| Formula | Method | Unrelaxed work of separation [J/m²] |
|---|---|---|
| Au(100) contact to monolayer HfS2 | ML-r2SCAN+rVV10 | 0.63 |
| monolayer ZrSe3 on Bi(0001) | ML-r2SCAN+rVV10 | 0.49 |